amorphous Si64Mg36 oxide was studied in ML-r2SCAN (remark: a learned potential made the glass), where its ΔEf equals -2.91 eV atom⁻¹.
The (20-1) surface of Zn2Mg(GaO3)2 (C2/m) (from the bulk band edges) was studied in ML-HSE06, where its VBM depth below vacuum equals 7.95 eV.
Mn on Al's site in Ca4Al6PoO12 (I-43m) was studied in ML-r2SCAN with HSE06 band edges (remark: further charges may be stable), where its ε(+1/0) − Ev equals 1.10 eV.
In0.25Al0.375Ga0.375As/In0.5Al0.5P on GaAs(001) was studied in ML-HSE06 + spin-orbit coupling (remark: this method failed a lab check), where its barrier height for holes going from In0.25Al0.375Ga0.375As to In0.5Al0.5P equals 0.67 eV.